Machine-learning estimates, not calculations

ML-r2SCAN+rVV10 run on P-6m2 NbN(10-10) on R-3m Ba3V2O8(0001) (remark: this method failed a lab check: work of separation) finished: work of separation = 0.48 J/m2
ML-r2SCAN+rVV10 run on Ir(001)–Al-terminated 211 MAX-structured Ti2AlN(0001) interface (remark: this method has passed no lab check, and failed one on pairs that react) finished: work of separation = 5.73 J/m2
ML-r2SCAN+rVV10 run on Fm-3m HoS(100) on F-43m CdS(100) (remark: this method failed a lab check: work of separation) finished: work of separation = 1.04 J/m2
ML-r2SCAN+rVV10 run on cubic ErMg(110)/rhombohedral Ni3C(11-23) interface finished: work of separation = 3.97 J/m2
ML-r2SCAN+rVV10 run on cubic Pt(100)/tetragonal Ag2BaGeS4(110) interface (remark: this method failed a lab check: work of separation) finished: work of separation = 1.86 J/m2
ML-r2SCAN+rVV10 run on cubic YNi2(110)/orthorhombic VB(010) interface finished: work of separation = 4.5 J/m2
ML-r2SCAN+rVV10 run on tetragonal BaNb4O6(001)/tetragonal Ta2Se(001) interface finished: work of separation = 0.73 J/m2
ML-r2SCAN+rVV10 run on trigonal ZrTe2(0001)/tetragonal AuBr(001) interface (remark: this method failed a lab check: work of separation) finished: work of separation = 0.2 J/m2
ML-r2SCAN+rVV10 run on orthorhombic BaCu2Se2(001)/SiO2(101) [P41212] interface finished: work of separation = 1.92 J/m2
ML-r2SCAN+rVV10 run on cubic YMg(110)/orthorhombic Sb2S3(101) interface (remark: this method failed a lab check: work of separation) finished: work of separation = 2.54 J/m2
ML-r2SCAN+rVV10 run on tetragonal Bi2O2Se(101)/rhombohedral NaInS2(10-11) interface finished: work of separation = 0.64 J/m2
ML-r2SCAN+rVV10 run on orthorhombic FeP2(101)/tetragonal PbClF(001) interface finished: work of separation = 0.68 J/m2
ML-r2SCAN+rVV10 run on cubic Co(111)/tetragonal CuBSe2(110) interface (remark: this method failed a lab check: work of separation) finished: work of separation = 1.78 J/m2
ML-r2SCAN+rVV10 run on cubic Ni3Si(100)/tetragonal SnO(001) interface (remark: this method failed a lab check: work of separation) finished: work of separation = 2.1 J/m2
ML-r2SCAN+rVV10 run on hexagonal AgCoO2(0001)/orthorhombic MgNb2O6(100) interface finished: work of separation = 1.6 J/m2
ML-r2SCAN+rVV10 run on cubic MgAu(100)/hexagonal LiPd(10-10) interface finished: work of separation = 2.76 J/m2
ML-r2SCAN+rVV10 run on orthorhombic V6Si5(010)/monoclinic ScNbO4(010) interface (remark: this method failed a lab check: work of separation) finished: work of separation = 1.49 J/m2
ML-r2SCAN+rVV10 run on rhombohedral LaCuO2(01-12)/monoclinic Gd3BiO3(100) interface finished: work of separation = 1.28 J/m2
ML-r2SCAN+rVV10 run on Pb(111) on BaF2(111) (fluorite structure) (remark: this method failed a lab check: a work of adhesion's change between two substrates) finished: work of separation = 0.31 J/m2
ML-r2SCAN+rVV10 run on Fm-3m Al(100) on Pm-3m YZn(111) finished: work of separation = 2.4 J/m2
ML-r2SCAN+rVV10 run on W(110) [Im-3m]/hexagonal Nb3S4(10-10) interface finished: work of separation = 2.37 J/m2
ML-r2SCAN+rVV10 run on cubic CoSi2(110)/tetragonal ZnGeP2(110) interface (remark: this method failed a lab check: work of separation) finished: work of separation = 2.23 J/m2
ML-r2SCAN+rVV10 run on cubic TiW(110) [bcc (110)]/cubic NdPt2(110) interface finished: work of separation = 4.02 J/m2
ML-r2SCAN+rVV10 run on hexagonal CrSb(10-10)/cubic Pt(110) interface finished: work of separation = 3.63 J/m2